# Estimates from a network trained on simulations for known or invented materials (not calculations)

ML-r2SCAN+rVV10 predicts that Bi2H5AuCl2O (Pca21, orthorhombic) has a vibrational Helmholtz energy A_vib at 200 K of 113.1 meV/atom. ML-r²SCAN gives Cs2SiO2F2 (Pnma) a vibrational Helmholtz energy A_vib at 200 K of 31.2 meV/atom. ML-r²SCAN predicts that Ca2ZrGaO6 (P21/c) has a vibrational Helmholtz energy A_vib at 200 K of 44.1 meV/atom. ML-r2SCAN+rVV10 gives Bi4Se3O3 (P21/m) a vibrational Helmholtz energy A_vib at 200 K of 0.0 meV/atom.